Output of a DFT surrogate for known or invented materials (not calculations)

1. amorphous Zn25.6Ge8.9W4.5Al1.6O59.3: ML-r2SCAN with HSE06's shift (remark: a learned potential made the glass; this method failed a lab check) predicted Tauc band gap 3.63 eV
2. a-Hf0.58La0.26Zr0.16O1.87: ML-r2SCAN with HSE06's shift (remark: a learned potential made the glass; this method failed a lab check) predicted Tauc band gap 5.38 eV
3. amorphous Hf–Si–O–N (33.8 at.% Hf, 5 at.% Si, 28.1 at.% O and 33 at.% N): ML-r2SCAN with HSE06's shift (remark: a learned potential made the glass; this method failed a lab check) predicted Tauc band gap 3.31 eV
4. amorphous GeSiAs (atomic ratio Ge:Si:As = 37:39:24): ML-r2SCAN with HSE06's shift (remark: a learned potential made the glass; this method failed a lab check) predicted Tauc band gap 0.91 eV
5. amorphous Te–Zr–O–N (28 at.% Te, 10.9 at.% Zr, 28.1 at.% O and 33 at.% N): ML-r2SCAN with HSE06's shift (remark: a learned potential made the glass; this method failed a lab check) predicted Tauc band gap 2.51 eV
6. amorphous Al24.3Hf5.7Si4.6Y3.4O62: ML-r2SCAN with HSE06's shift (remark: a learned potential made the glass; this method failed a lab check) predicted Tauc band gap 6.03 eV
7. amorphous Sn12.4Si11.7W5.7Ga1.9O68.3: ML-r2SCAN with HSE06's shift (remark: a learned potential made the glass; this method failed a lab check) predicted Tauc band gap 4.06 eV
8. amorphous Al–B–Ba–O–N (35.6 at.% Al, 6.5 at.% B, 4.2 at.% Ba, 26.9 at.% O and 26.9 at.% N): ML-r2SCAN with HSE06's shift (remark: a learned potential made the glass; this method failed a lab check) predicted Tauc band gap 4.30 eV
9. amorphous GeSeS (atomic ratio Ge:Se:S = 25:58:17): ML-r2SCAN with HSE06's shift (remark: a learned potential made the glass; this method failed a lab check) predicted Tauc band gap 1.87 eV
10. amorphous PSe (atomic ratio P:Se = 61:39): ML-r2SCAN with HSE06's shift (remark: a learned potential made the glass; this method failed a lab check) predicted Tauc band gap 1.58 eV
11. amorphous AsTeSe (atomic ratio As:Te:Se = 10:59:31): ML-r2SCAN with HSE06's shift (remark: a learned potential made the glass; this method failed a lab check) predicted Tauc band gap 0.66 eV
12. amorphous Ge32Zn30Sn23W15 oxide: ML-r2SCAN with HSE06's shift (remark: a learned potential made the glass; this method failed a lab check) predicted Tauc band gap 3.72 eV
13. amorphous GeSbSe (atomic ratio Ge:Sb:Se = 20:3:77): ML-r2SCAN with HSE06's shift (remark: a learned potential made the glass; this method failed a lab check) predicted Tauc band gap 1.69 eV
14. amorphous SnGeTeS (atomic ratio Sn:Ge:Te:S = 10:57:18:15): ML-r2SCAN with HSE06's shift (remark: a learned potential made the glass; this method failed a lab check) predicted Tauc band gap 0.36 eV
15. amorphous Ge22Ga28Te50: ML-r2SCAN with HSE06's shift (remark: a learned potential made the glass; this method failed a lab check) predicted Tauc band gap 0.76 eV
16. amorphous Si70Hf30 oxide: ML-r2SCAN with HSE06's shift (remark: a learned potential made the glass; this method failed a lab check) predicted Tauc band gap 6.27 eV
17. amorphous Hf26.4Nb3.3La2.3Y1.3O66.6: ML-r2SCAN with HSE06's shift (remark: a learned potential made the glass; this method failed a lab check) predicted Tauc band gap 4.58 eV
18. amorphous P15.8Zr12.1Li5.7O66.4: ML-r2SCAN with HSE06's shift (remark: a learned potential made the glass; this method failed a lab check) predicted Tauc band gap 5.74 eV
19. amorphous Si24.8Ge5.1La4.1O66: ML-r2SCAN with HSE06's shift (remark: a learned potential made the glass; this method failed a lab check) predicted Tauc band gap 6.31 eV
20. amorphous Ti59Ta23Hf11Si7 oxide: ML-r2SCAN with HSE06's shift (remark: a learned potential made the glass; this method failed a lab check) predicted Tauc band gap 4.20 eV
21. amorphous Si–Lu–O–N (26.4 at.% Si, 10.3 at.% Lu, 53.9 at.% O and 9.5 at.% N): ML-r2SCAN with HSE06's shift (remark: a learned potential made the glass; this method failed a lab check) predicted Tauc band gap 5.51 eV
22. amorphous GeAsTeSe (atomic ratio Ge:As:Te:Se = 18:7:24:51): ML-r2SCAN with HSE06's shift (remark: a learned potential made the glass; this method failed a lab check) predicted Tauc band gap 1.23 eV
23. amorphous La21.9Zr11.3P3.3O63.6: ML-r2SCAN with HSE06's shift (remark: a learned potential made the glass; this method failed a lab check) predicted Tauc band gap 5.25 eV
24. amorphous Zr15.1Hf9.3Nb7.7O67.9: ML-r2SCAN with HSE06's shift (remark: a learned potential made the glass; this method failed a lab check) predicted Tauc band gap 4.42 eV